Estimates, from a fitted model

Columns: ML-estimated Debye temperature θ_D [K]; ML-estimated formation enthalpy [eV atom⁻¹]; ML-estimated total thermal conductivity [W m⁻¹ K⁻¹]; ML-estimated bulk modulus [GPa]
Ta₆Br₁₁: 145, -0.92, 2.50, 21
Ta0.32Zr0.68B1.97: 808, -1.00, 96, 250
H₂O₅SeZn: 360, -1.15, 1.99, 50
Hg2Os2S7: 191, -0.31, 3.04, 43
Rb₂As₂Pd: 159, -0.56, 0.91, 20
germanium antimonide (space group I4₁md): 236, -0.01, 30.9, 55
Mg₃Ru₂O₇: 541, -2.13, 6.4, 170
SnSbPt (space group F-43m): 248, -0.50, 8.9, 120
GdRe₂Ir₂: 251, -0.42, 14.9, 240
Ir₀.₄₃₅La₀.₁₄₅Cr₀.₃₆Se₂: 240, -0.65, 2.08, 70
ZrZnSb: 316, -0.63, 16.5, 90
Au₀.₂Pt₀.₈Te₂: 199, -0.25, 3.22, 62
Pd₅ZnAs: 290, -0.42, 43.4, 150
LaFePO₀.₉₅F₀.₀₅: 362, -2.14, 3.66, 100
Se₃Sb (space group Pm-3n): 167, -0.15, 1.12, 20
Ca0.18Te0.82PPd3: 208, -0.56, 12.8, 120
GeGa₂Se₅ (space group Pnnm): 228, -0.62, 1.66, 33
CsNi₂S₀.₀₈Se₁.₉₂: 155, -0.66, 3.15, 30
AsNa2Zn: 275, -0.46, 1.88, 32
Ag₃AuO₂ (space group R-3c): 116, -0.16, 1.85, 73
NbBW₂: 448, -0.34, 37.7, 320
HfNbTiVGd: 210, -0.08, 12.0, 90
Ti₂Al₂₀In: 430, -0.15, 21.7, 80
CrBSb₂H₄O₄: 292, -1.19, 2.01, 30